yttrium silicon titanium oxynitride glass (Y₀.₅₇Si₀.₃₂Ti₀.₁₁O₀.₈₅₈N₀.₅₇₂) was studied in ML-HSE06 (remark: a learned potential made the glass), where its predicted bandgap with tail states equals 3.5 eV.

Within ML-r2SCAN, tetragonal PbOF (P4/nmm, tetragonal) is found to have a hole effective mass mh* of 2.5 m_e.

Within ML-r²SCAN+rVV10 with HSE06 band edges, tetragonal InGaSb₂(100) [zincblende (110)] with a L12 NbIr₃(100) overlayer (remark: this method failed a lab check) is found to have a Schottky barrier Φn of -0.1 eV.

Within ML-HSE06, a Cr-on-Si substitution in monoclinic CaMgSi₂O₆ (C2/c, monoclinic) (remark: further charges may be stable) is found to have an acceptor ionization energy (0/−) of 4.2 eV.

Within ML-r2SCAN, tetragonal MgCo₂B₂ (I4/mmm, tetragonal) is found to have a G of 118 GPa.

K/Te site exchange in orthorhombic ordered Cs₁.₅K₁.₅Te₄ (Pmmm, orthorhombic) (charge: 0) was studied in ML-r²SCAN+rVV10, where its close anti-site pair energy equals 1.7 eV.

Within ML-r2SCAN, Ga–Sn–Se glass (22 at.% Ga, 5 at.% Sn and 73 at.% Se) (remark: a learned potential made the glass) is found to have an ε(0) of 12.

monoclinic Sn₈O₃N(111̄) surface (P2/m, monoclinic) was studied in ML-r2SCAN, where its vacuum work function equals 4.3 eV.

Within ML-r2SCAN, amorphous As81Mn15Al4 oxynitride with 34% N (remark: a learned potential made the glass) is found to have a predicted bandgap with tail states of 2.2 eV.

Within ML-r2SCAN, cubic TbP₆ (Pm3̄m, cubic) is found to have a G of 34 GPa.

Ir in Ru at 550 K was studied in ML-r2SCAN, where its Gibbs energy of GB segregation equals -0.2 eV.

Ta3Al on amorphous Al2O3 was studied in ML-r2SCAN (remark: a learned potential made the glass), where its rigid work of separation equals 2.2 J m-2.

As solute in Cu at 800 K was studied in ML-r2SCAN, where its Gibbs energy of GB segregation equals -0.6 eV.

IrO₂(110)/SnO monolayer was studied in ML-r²SCAN+rVV10 with HSE06 band edges (remark: this method failed a lab check), where its Schottky barrier Φn equals 2.2 eV.

Within ML-r²SCAN+rVV10, Cd(0001) on Nb-ended Nb2AlC(0001) (211 MAX structure) (remark: this method failed a lab check) is found to have a W_sep of 3.0 J m-2.

KSr2GaSi2O8 (P-3m1) was studied in ML-r2SCAN, where its G equals 66 GPa.